formula	space group	functional	index of refraction (n)
barium yttrium aluminum sulfide Ba₃YAlS₆	R3̄c, No. 167	ML-r²SCAN and r²SCAN+rVV10	2.30
strontium niobium oxide SrNb₂O₆	C222₁, No. 20	ML-r2SCAN meta-GGA	2.18
SnVBr6	C2/m	ML-HSE06 hybrid DFT	2.08
CrMgSeF₅	P1̄, No. 2	ML-HSE06 hybrid DFT	1.76
LiP₂O₆F₂	P2₁/c, No. 14	ML-HSE06 hybrid DFT	1.530
LaAgO3	Pbcm	ML-HSE06 hybrid DFT	2.30
praseodymium titanium gallium oxide PrTi₃Ga₃O₁₂	P1̄, No. 2	ML-r2SCAN meta-GGA	2.19
BaCa3O4	Pm-3m	ML-r2SCAN meta-GGA	1.94
barium beryllium phosphide BaBe₂P₂	I4/mcm, No. 140	ML-r2SCAN meta-GGA	2.90
SnP₄O₁₁	Cmce, No. 64	ML-r²SCAN and r²SCAN+rVV10	1.633
Y₃SbO₆	R3̄, No. 148	ML-r²SCAN, of the electrons alone, at long wavelengths	2.12
GeFe₂O₅	Pbam, No. 55	ML-HSE06 hybrid DFT	2.15
CdCu3Se4	P-43m	ML-r²SCAN and r²SCAN+rVV10	3.56
scandium iron gallium sulfide Sc₃FeGaS₇	P6₃, No. 173	ML-r²SCAN and HSE06	2.59
copper tantalum oxide CuTaO₃	C2/m, No. 12	ML-r2SCAN meta-GGA	2.22
WZnYNaO₆	P2₁, No. 4	ML-r²SCAN+U and HSE06	2.02
Tc₄Fe₄Cl₁₅F₅	C2/c, No. 15	ML-HSE06 hybrid DFT	1.91
NaCuS₂O₈	C2/m, No. 12	ML-HSE06 hybrid DFT	2.00
KHTeSF₄	P2₁, No. 4	ML-r2SCAN meta-GGA	1.569
KWO3F	P21/m	ML-HSE06 hybrid DFT	1.69
Zr₃O₃P₂	Cmcm, No. 63	ML-HSE06 hybrid DFT	2.75
barium vanadium oxide BaV₂O₆	Pbam, No. 55	ML-r2SCAN meta-GGA	2.26
Sr6MnIn(BO3)6	P-1	ML-HSE06 hybrid DFT	1.77
Li₂WO₄·H₂O	Ama2, No. 40	ML-HSE06 hybrid DFT	1.588